Estimates, from a fitted model

Each compound, then its ML-estimated band gap [electron-volts]
Li4.66Ga0.34MoO6 3.36
AgKTeSe4 1.62
CuCeSeO 1.92
Gd2Sc3Rh3O12 1.97
Ce2CuSe4 1.22
NiC2O2 2.62
LiIn(ClO3)4 6.25
ErCuSe2 1.87
KInSiS4 3.39
Dy4GaSbS8.9Se0.1 2.17
Be0.85Mg0.15S 4.40
Na6MgTe4 (space group P6_3mc) 2.84
Mn4Fe0.96Pb0.04O5 2.93
erbium orthoaluminate 7.85
Sr0.04Ca0.96F2 11.24
Ca6P7 1.24